- Zn3Te2Se (space group Cc), aluminum incorporated on the zinc sublattice (Al_{Zn}): ML-r2SCAN+rVV10 with HSE06 band edges (remark: further charges may be stable) transition level above valence band (+1/0) 2.19 eV
- CsNaTe (space group P4/nmm), nickel incorporated on the sodium sublattice (Ni_{Na}): ML-r2SCAN+rVV10 with HSE06 band edges (remark: further charges may be stable) transition level above valence band (+1/0) 1.26 eV